Values estimated by a neural network for possibly hypothetical materials (not simulated directly):

With ML-r2SCAN, we obtain for Mg and Nb on each other's sites in Mg16Nb31SbO96 (space group P1) (charge: 0) an energy to exchange two nearby atoms of 0.67 eV.